Estimated by a model fitted to DFT

With surrogate HSE06, we obtain for Ga substituting for Si as a nearest neighbour of Lu at a site normally held by Si in α-quartz SiO2 a binding energy evaluated at the conduction band's bottom of -1.18 eV.
With ML-HSE06, we obtain for Mn on Ga's site next to W on Ga's site in wurtzite GaN a complex binding energy, Mn_Ga(0) + W_Ga(+3) → Mn_Ga–W_Ga(+3) of 0.25 eV.
With surrogate HSE, we obtain for the complex formed by the vanadium interstitial and Sc substituting for Mg in MgO a binding energy (positive if they attract) (Sc_Mg(+1) + vanadium_i(+3) → Sc_Mg–vanadium_i(+4)) of -1.41 eV.
With surrogate HSE06, we obtain for Se on the O sublattice paired with an extra Cr atom between lattice sites at nearest-neighbour distance in InGaZnO4 in P2/m (an ordered alloy) a binding energy of the complex formed via Se_O(0) + Cr_i(+1) → Se_O–Cr_i(+1) of 0.26 eV.